Machine-learning estimates, not calculations

According to ML-r2SCAN+rVV10, the PtGeSe (010)/SrO (100) interface has a work of separation of 0.46 J/m². According to ML-r2SCAN+rVV10, the TmAu (111)/CoSi2 (111) interface has a work of separation of 2.85 J/m². At the ML-r2SCAN+rVV10 level, P63/mcm Zr5Si3(10-10) on P63/mmc Os(0001) shows a work of separation of 5.06 J/m². At the ML-r2SCAN+rVV10 level, the In (001)/YH2 (111) interface shows a work of separation of 1.24 J/m². According to ML-r2SCAN+rVV10, P63/mmc Pt2Si3(0001) on Pm-3n V3Ge(111) has a work of separation of 4.47 J/m². At the ML-r2SCAN+rVV10 level, the NiAl (110)/Ga (111) interface shows a work of separation of 2.17 J/m². At the ML-r2SCAN+rVV10 level, the interface between Sc (0001) and scheelite-structured CaMoO4 (112) (remark: this method failed a lab check: a work of adhesion's change between two substrates) shows a work of separation of 2.9 J/m². According to ML-r2SCAN+rVV10, Fd-3m NdPt2(100) on Fd-3m ZrW2(110) has a work of separation of 4.47 J/m². At the ML-r2SCAN+rVV10 level, Fm-3m Co2MnSi(111) on P-3m1 MgBr2(0001) (remark: this method failed a lab check: work of separation) shows a work of separation of 0.46 J/m². At the ML-r2SCAN+rVV10 level, the Mo3Ge (110)/YAg (110) interface shows a work of separation of 3.2 J/m². At the ML-r2SCAN+rVV10 level, the c-BN (111)A/SrGeTeO6 (0001) interface shows a work of separation of 1.21 J/m². At the ML-r2SCAN+rVV10 level, the Ti2C (111)/Mo2C (101) interface shows a work of separation of 4.93 J/m². At the ML-r2SCAN+rVV10 level, the FePt (101)/V3Si (100) interface shows a work of separation of 4.5 J/m². At the ML-r2SCAN+rVV10 level, Cmcm TiSi2(010) on P-421m BaS3(001) (remark: this method failed a lab check: work of separation) shows a work of separation of 2.35 J/m². According to ML-r2SCAN+rVV10, Immm V3B4(001) on I4/mcm Ta2B(001) has a work of separation of 6.16 J/m². At the ML-r2SCAN+rVV10 level, the interface between Pt3Sn (111) and Y-ended aluminium diboride-structured YB2 (11−21) (remark: this method has passed no lab check, and failed one on pairs that react) shows a work of separation of 3.13 J/m². According to ML-r2SCAN+rVV10, the WC (10-10)/rhombohedral MoS2 (0001) interface (remark: this method failed a lab check: work of separation) has a work of separation of 0.49 J/m². At the ML-r2SCAN+rVV10 level, Rh(001) on MgAl2O4(001) (spinel structure) (remark: this method failed a lab check: a work of adhesion's change between two substrates) shows a work of separation of 1.21 J/m². At the ML-r2SCAN+rVV10 level, the Pr (0001)/PaN (111) interface shows a work of separation of 2.42 J/m². At the ML-r2SCAN+rVV10 level, the TiRu (111)/Mo (110) interface shows a work of separation of 4.8 J/m². According to ML-r2SCAN+rVV10, the CaTe (100)/BaHI (001) interface has a work of separation of 0.5 J/m². At the ML-r2SCAN+rVV10 level, the Mn2Au (001)/MgTe (10-10) interface (remark: this method failed a lab check: work of separation) shows a work of separation of 1.04 J/m². According to ML-r2SCAN+rVV10, the SrF2 (110)/ferroelectric orthorhombic ZrO2 (110) interface has a work of separation of 1.33 J/m². At the ML-r2SCAN+rVV10 level, Fm-3m Co(110) on Pnnm FeSe2(010) (remark: this method failed a lab check: work of separation) shows a work of separation of 2.36 J/m². At the ML-r2SCAN+rVV10 level, the MnIr (101)/KLaTe2 (0001) interface (remark: this method failed a lab check: work of separation) shows a work of separation of 0.44 J/m². At the ML-r2SCAN+rVV10 level, the SrRuO3 (100)/Pb (110) interface shows a work of separation of 1.17 J/m². At the ML-r2SCAN+rVV10 level, the Nb2Se (100)/YOF (0001) interface (remark: this method failed a lab check: work of separation) shows a work of separation of 0.53 J/m². According to ML-r2SCAN+rVV10, Fm-3m Co2MnAl(110) on I-4 ZnAl2Te4(100) (remark: this method failed a lab check: work of separation) has a work of separation of 1.15 J/m². At the ML-r2SCAN+rVV10 level, P-62m TaN(10-11) on Pm-3m ScAl3(100) shows a work of separation of 2.91 J/m². According to ML-r2SCAN+rVV10, the Rb2S (110)/CaP (10-10) interface has a work of separation of 1.03 J/m². At the ML-r2SCAN+rVV10 level, the VN (100)/TaN (11-20) (P-62m) interface shows a work of separation of 2.85 J/m². At the ML-r2SCAN+rVV10 level, the ThOSe (001)/Sb2S3 (100) interface shows a work of separation of 0.22 J/m².